A fitted model's guesses for real and hypothetical materials (not calculations):

formula, space group, case, functional, remark, result
Hf3AgN, "Pm-3m, No. 221", -, ML-DFT-r2SCAN, -, plasma frequency 3.71 eV
Na2C6O4Br2·4H2O, "P-1, No. 2", -, ML-r2SCAN+rVV10, -, shear modulus 10.8 GPa
Ta2NbFe2Si2Rh2, Cm, -, ML-DFT-PBEsol, -, bulk resistivity at room temperature 94 μΩ·cm
"interface of BaTiO3 with KTaxNb1−xO3 (x = 0.5), pseudomorphic on PrScO3(001)", -, -, an ML model of a dielectric-dependent hybrid with spin–orbit coupling, this method failed a lab check, ΔEc (KTa0.5Nb0.5O3 relative to BaTiO3) -0.15 eV
Th2ZnSi7GeO21, "C2/c, No. 15", -, ML-DFT-HSE06, -, predicted Eg 6.46 eV
(10-12) ZrOPo surface, "P-62m, No. 189", -, ML-DFT-r2SCAN, -, surface energy per unit area 0.32 J m⁻²
"silicon boron yttrium calcium oxynitride glass (B/(Si+B+Y+Ca) = 0.16, Y/(Si+B+Y+Ca) = 0.12, Ca/(Si+B+Y+Ca) = 0.12, N/(N+O) = 0.55)", -, -, ML-r2SCAN+rVV10, a learned potential made the glass, mass density ρm 3.05 g/cm^3
"interface of ZnxCd1−xTe (x = 0.875) with Zn0.6875Cd0.1875Mg0.125S0.75Te0.25, pseudomorphic on MgSe(001)", -, -, ML-HSE06 with spin–orbit coupling, this method failed a lab check, ΔEv (Zn0.875Cd0.125Te relative to Zn0.6875Cd0.1875Mg0.125S0.75Te0.25) 0.83 eV
amorphous Sn63Zr37 oxide, -, -, ML-r2SCAN+rVV10, a learned potential made the glass, E-modulus 131 GPa
amorphous SiO2–crystalline TaTiN2 interface, -, -, ML-DFT-r2SCAN, a learned potential made the glass, W_sep (unrelaxed) 0.42 J m⁻²
BiAuO2, "P2_1/c, No. 14", "neutral vacant O site (VO), O-rich", ML-r2SCAN+rVV10, -, E_f 2.52 eV
"interface of KSbO3 with LaScxY1−xO3 (x = 0.5), pseudomorphic on SrTiO3(001)", -, -, an ML model of a dielectric-dependent hybrid with spin–orbit coupling, this method failed a lab check, ΔEv (KSbO3 relative to LaSc0.5Y0.5O3) -0.52 eV
La3NiRu7, P-6m2, -, ML-DFT-r2SCAN, -, formation enthalpy -0.08 eV/atom
ZrC, P-6m2, -, ML-DFT-r2SCAN, -, bulk resistivity at room temperature 26.4 μΩ·cm
Mg2Zr3V64N11, "P-6m2, No. 187", -, ML-DFT-r2SCAN, -, plasma frequency 1.72 eV
InAlO3, P63/mmc, F on O's site, ML-DFT-HSE06, further charges may be stable, charge-state transition level (+/0) referenced to the VBM 4.05 eV